Surrogate-model predictions for real and hypothetical materials (not simulated directly).

Calculations on Ba3ReN4H [I4/mcm, tetragonal] with ML-r²SCAN yield a predicted energy gap of 1.8 eV. With ML-HSE06, we obtain for CaGeSi6O15·2H2O [C2/m, monoclinic] a predicted energy gap of 6.8 eV. With ML-r2SCAN+D3, we obtain for As27Ge73 glass (remark: a learned potential made the glass) a predicted Eg excluding tail states of 1.3 eV. With ML-r2SCAN+rVV10 with HSE06 band edges, we obtain for monolayer WSSe (S side down) on Au(100) (remark: this method failed a lab check) an electron barrier height of 0.7 eV. With ML-r²SCAN, we obtain for a neutral O monovacancy in GaCo2O6 [P321, trigonal] (O-rich regime) a formation enthalpy of 1.1 eV. With ML-r²SCAN, we obtain for the (0 0 1) facet of CrNbO4 (chromium niobate) [C2/m, monoclinic] a VBM depth below vacuum of 5.8 eV. With ML-r2SCAN+rVV10 with HSE06 band edges, we obtain for Pmc21 InGaN2(100) [wurtzite (11-20)] on P-4m2 AlInAs2(100) [zincblende (110)] a VBO (InGaN2 − AlInAs2) of -0.9 eV. Calculations on BaAgIn2Ga [I4mm, tetragonal] with ML-r²SCAN yield a ΔEf of -0.4 eV atom⁻¹. Calculations on CrClF6 [R-3, rhombohedral] with ML-r²SCAN yield an ε_elec from r2SCAN of 2.7. Calculations on Bi3PO7 [R3m, rhombohedral] (at T = 300 K) with ML-r²SCAN yield a phonon thermal conductivity of the isotopically pure crystal of 1.1 W m-1 K-1. Calculations on Ca9La3Ni2Rh2 [C2/m] with ML-r2SCAN+rVV10 yield a ħω_p of 1.9 eV. With ML-r2SCAN+rVV10, we obtain for 36.1Sc2O3-63.9HfO2 glass (mol%) (remark: a learned potential made the glass) a gravimetric density of 6.8 g cm⁻³. Calculations on Al23B50 [P-1] with ML-r²SCAN yield a ΔEf of -0.1 eV atom⁻¹. With ML-r²SCAN, we obtain for ZrBi6Fe2 [C2/m, monoclinic] a bulk modulus B0 of 35 GPa. Calculations on amorphous Nb54Y46 oxide with ML-r2SCAN with HSE06's shift (remark: a learned potential made the glass; this method failed a lab check) yield a predicted Tauc gap of 4.5 eV. With ML-r2SCAN+rVV10 with HSE06 band edges, we obtain for TiAl3(101) on B6P(01-12) (remark: this method failed a lab check) an electron barrier height of 1.1 eV. With ML-r²SCAN, we obtain for Y2Ca2O5 [C2/m, monoclinic] a ΔEf of -3.5 eV atom⁻¹. With ML-r2SCAN with hybrid band edges, we obtain for Y0.9Si0.1O1.55 on top of SiGe (remark: a learned potential made the glass; this method failed a lab check) a conduction band discontinuity (barrier for electrons) of 2.2 eV. Calculations on Ca2HfO4 [P4122, tetragonal] with ML-HSE06 yield a predicted energy gap of 6.0 eV. With an ML model of a learned potential, we obtain for Si0.67Mg0.33O1.194N0.317 glass a specific mass of 2.6 g cm⁻³. Calculations on Cu2CdSiGe2S2 [C2] with ML-r²SCAN yield a clamped-ion dielectric permittivity ε(∞) of 13. Calculations on the (1 0 0) facet of Zn8InSi7Sb16 [I-4, tetragonal] with ML-r²SCAN yield a surface energy per unit area of 0.6 J m⁻². With ML-HSE06+SOC, we obtain for a GaAs/AlAs0.3125P0.6875 heterostructure (substrate: AlAs0.9375P0.0625(001)) (remark: this method failed a lab check) a CBO (AlAs0.3125P0.6875 − GaAs) of -0.2 eV. With ML-r2SCAN+rVV10, we obtain for ZnHfO2(OH)2 [C2/m, monoclinic] a bulk modulus B0 of 90 GPa.